Calculated results with some random noise added

| Formula | Symmetry | Case | Method | Remark | Result |
|---|---|---|---|---|---|
| zinc-blende GaAs | - | first-neighbour pair formed by Te substituting for As and one Te atom in place of a host As atom | approximate HSE06 | - | charge-conserving binding energy for Te_As(+1) + Te_As(+1) → Te_As–Te_As(+2) -0.42 eV |
| zinc-blende BAs | - | Br_int in charge state +1 | approximate HSE06 | - | migration enthalpy (in all three dimensions) 1.49 eV |
| ferroelectric orthorhombic HfO2 | - | Mg occupying one Hf site immediately neighbouring the N_O substitutional defect | approximate HSE06 | the host may rearrange around Mg_Hf–N_O(+5); Mg_Hf–N_O(+5) may not be converged; the host may rearrange around Mg_Hf(0); the host may rearrange around N_O(+5); N_O(+5) may not be converged | binding energy (positive if they attract) (Mg_Hf(0) + N_O(+5) → Mg_Hf–N_O(+5)) 2.71 eV |
| 3C-SiC | - | complex of a single P atom replacing Si and a vacancy on the C sublattice at nearest-neighbour separation | approximate HSE06 | - | charge-neutral pair binding energy 1.12 eV |
| α-Al2O3 | R-3c | vacancy of O next to a vacancy of O | approximate HSE06 | - | (-1/-2) level measured from the valence band maximum 7.39 eV |
| wurtzite AlN | - | B replacing an Al atom next to Li substituting for Al | approximate HSE06 | - | pair binding energy (B_Al(0) + Li_Al(-1) → B_Al–Li_Al(-1)) 1.11 eV |
| zinc-blende CdTe | - | Cd vacancy beside a F_Te substitution | approximate HSE06 | - | pair binding energy (F_Te(+1) + v_Cd(0) → F_Te–v_Cd(+1)) 0.38 eV |
| zircon, ZrSiO4 | - | +4 state of the interstitial Ge atom | approximate HSE06 | r2SCAN's barrier changed by +0.51 eV from the smaller supercell to the larger, so it may not be converged in the cell's size | hopping barrier for long-range diffusion (along [0 0 1]) 1.12 eV |
| zinc-blende SiGe | F-43m | P substituting for Ge and a single P atom replacing Si on neighbouring sites, an ordered alloy | approximate HSE06 | P_Ge–P_Si can rearrange into a lower defect; P_Si(+1) can rearrange into a lower defect | binding energy (attraction positive) for P_Ge(+1) + P_Si(+1) + e⁻ → P_Ge–P_Si(+1) -0.17 eV |
| alpha-quartz SiO2 | P3221 | complex of As substituting for Si and Ge in place of one Si atom | approximate HSE06 | - | Fermi-level-dependent binding energy at mid-gap -0.14 eV |
| wurtzite GaN | P63mc | Al occupying one Ga site adjacent to one Zn atom in place of a host Ga atom | approximate HSE06 | - | reaction energy gain for Al_Ga(0) + Zn_Ga(-1) → Al_Ga–Zn_Ga(-1) 0.13 eV |
| hexagonal La2O3 | P-3m1 | vacancy of O next to a vacancy of O | approximate HSE06 | - | 0/-1 level, VBM-referenced 5.14 eV |
| rock-salt MgO | - | N occupying one O site adjacent to interstitial H | approximate HSE06 | N_O–H_i(+4) may not be converged | binding energy of the pair in charge state +4 -0.5 eV |
| hafnon, HfSiO4 | - | F on O's site | approximate HSE06 | the host may rearrange around F_O(-1) | +1/-1 charge-state transition energy above the VBM 5.09 eV |
| quartz-type GeO2 | - | complex of the Y_Ge substitutional defect and substitutional F on the O site at nearest-neighbour separation | approximate HSE06 | Y_Ge can rearrange into a lower defect | binding energy with pair and constituents neutral 4.84 eV |
| silicon | - | Ge on the Si site next to a N interstitial | approximate HSE06 | - | binding energy, neutral complex from neutral partners 0.84 eV |
| bixbyite In2O3 | - | Mo on In's site next to Sn on In's site | approximate HSE06 | - | binding energy (positive if they attract) (Mo_In(+2) + Sn_In(+1) → Mo_In–Sn_In(+3)) -0.53 eV |
| β-Ga2O3 | - | C_O-Li_Ga complex | approximate HSE06 | C_O–Li_Ga(+4) has rearranged away from the named sites; C_O(+5) may not be converged | equilibrium binding energy at the host's own trapped hole's level 5.74 eV |
| rutile SnO2 | - | N substituting for O in the first coordination shell of the In-on-Sn substitution | approximate HSE06 | - | binding energy (positive if they attract) (Fermi level at the conduction band's bottom) -0.82 eV |
| monoclinic ZrO2 | - | Al on Zr's site next to C on O's site | approximate HSE06 | - | location of ε(+1/-3) above the valence band edge 3.77 eV |
| Cu2O | Pn-3m | complex of Cl on the O site and a Na_Cu substitution | approximate HSE06 | Cl_O–Na_Cu(-1) has rearranged away from the named sites; the host may rearrange around Cl_O(-1) | binding energy (positive if they attract) (Cl_O(-1) + Na_Cu(0) → Cl_O–Na_Cu(-1)) 0.55 eV |
| β-Si3N4 | - | Mg substituting for Si paired with the C_N substitutional defect at nearest-neighbour distance | approximate HSE06 | C_N–Mg_Si can rearrange into a lower defect | complex binding energy for total charge -3 -1.84 eV |
| wurtzite ZnO | - | nearest-neighbor pair of a S_O substitution and copper on the zinc site | approximate HSE06 | Cu_Zn–S_O can rearrange into a lower defect | +2/+1 ionization level above the VBM 0.35 eV |
| cubic CaF2 | - | La_Ca-Y_Ca complex | approximate HSE06 | the host may rearrange around La_Ca–Y_Ca(0) | binding energy of the neutral pair 0.87 eV |